Surrogate-model predictions

Task: estimate the estimated r2SCAN+rVV10 result for Y(0001) on top of α-MoB-structured MoB(110) (remark: this method has passed no lab check, and failed one on pairs that react).
Answer: work of separation W_sep 3.45 J m⁻²

Q: What does estimated r2SCAN+rVV10 give for Ru(0001) on a GaBO₃(10-11) substrate (remark: this method failed a lab check: work of separation)?
A: The work of separation W_sep is 1.15 J m⁻².